Surrogate-model predictions

Formula, Functional, Ideal work of separation [J m-2]
Mo (100) [Im-3m]/Ta3B2 (100) [P4/mbm] interface, ML-r2SCAN+rVV10, 6.39
TaB2 (10-11) [P6/mmm]/Cu2GeTe3 (010) [Imm2] interface, ML-r2SCAN+rVV10, 1.36